Every entry in this file is a machine-learned estimate of what the listed functional would return, not a calculated or measured result. Some random noise has been added.

As for one S atom in place of a host As atom adjacent to a single Al interstitial in GaAs, the association energy (energy released on pairing, with all species neutral) with estimated HSE06 comes out at about 0.23 eV.
Property: neutral-pair binding energy (positive when the pair is more stable than its separate neutral parts); system: germanium containing O on a host lattice site and an interstitial Cl atom as nearest neighbours; estimated HSE06 value: about 2.17 eV.
The estimated r2SCAN+rVV10 prediction for the relaxed work of separation (cost per unit area of detaching the film, with the impurity on the more favourable face) of FeB-type ZrSi(210) covered first with 5.5e14 atoms/cm² of F and then with Al(111) (remark: this method has passed no lab check, and failed one on pairs that react) is 1.3 J/m2.
For the nearest-neighbour configuration of Sn at a site normally held by Ge and the Se_Ge substitutional defect in Ge, we find the estimated HSE06 defect-pair binding energy (all species neutral, positive for attraction) to be 0.33 eV.
System: a vacancy left by a missing In atom as a nearest neighbour of a single Bi atom replacing In in crystalline InGaZnO4, with Ga and Zn ordered in rows; functional: estimated HSE06; neutral-pair binding energy: about 3.4 eV.
